Crystal & Symmetry & Method & Remark & Result \\
\hline
non-crystalline 52TiO$_{2}$–27HfO$_{2}$–21ZrO$_{2}$ (mol%) & - & ML-r2SCAN & a learned potential made the glass & low-frequency dielectric constant 25 \\
VW$_{6}$Ge$_{6}$(110) & Immm, no. 71 & ML-r2SCAN & - & E$_{vac}$ − E$_{F}$ 4.7 eV \\